Every entry in this file is a machine-learned estimate of what the listed functional would return, not a calculated or measured result. Some random noise has been added.

The pair stabilization energy (energy saved by combining two neutral defects into a neutral complex) that ML-estimated HSE06 assigns to SiGe (F-43m) containing Zr at an interstitial site and the Sb-on-Si substitution as nearest neighbours is 0.3 eV.
The neutral complex binding energy that ML-estimated HSE06 assigns to a substitutional Na atom adjacent to substitutional Pt on the Ge site in germanium is about 1.6 eV.
Next is the H_i defect and an extra Mo atom between lattice sites side by side in Ge (Fd-3m) (remark: all defects neutral), where ML-estimated HSE06 puts the defect-pair binding energy at 1.7 eV.
Method: ML-estimated HSE06; property: complex binding energy (sum of the two neutral formation energies minus that of the neutral pair); structure: SiGe (F-43m) containing Mn on the Si sublattice and B substituting for Ge as nearest neighbours; value: 0.6 eV.
